compound; symmetry; method; hole DOS effective mass [mₑ]
triclinic C₁₃H₁₁NS₂; P1̄, No. 2; ML-r2SCAN; 7
tetragonal Ca₂RbF₆; P4₂/mnm, No. 136; ML-r2SCAN; 10
trigonal RbCo(SeO₄)₂; P3̄, No. 147; ML-r2SCAN; 13
tetragonal NaGaV₄O₈; I4̄, No. 82; ML-r²SCAN+U; 11
Tl2VS2Se; C2/m; ML-r²SCAN+rVV10; 5
trigonal Mn₁₁V₄O₂₁; P3̄c1, No. 165; ML-r²SCAN+U; 7
Ca5PbBr12; C2/m; ML-r²SCAN+rVV10; 4
Cs2MgUS4; P2/m; ML-r²SCAN+rVV10; 3.6
monoclinic SrLaO₂F; P2₁/m, No. 11; ML-r2SCAN; 7
Mg2InAlO5; Cmcm; ML-r2SCAN; 5
Na6CoO4; P42/nmc; ML-r2SCAN; 19
orthorhombic YAlSnO₅; Pbam, No. 55; ML-r2SCAN; 7
C32H32Cl2O3; C2; ML-r²SCAN+rVV10; 11
monoclinic Au₁₂H₁₀O₁₂Ba₃; C2/c, No. 15; ML-r²SCAN+rVV10; 2.8
Mn4CdCl10; P3; ML-r²SCAN+U+rVV10; 8
orthorhombic CoIr₂Pb₆F₂₁; Cmmm, No. 65; ML-r2SCAN; 9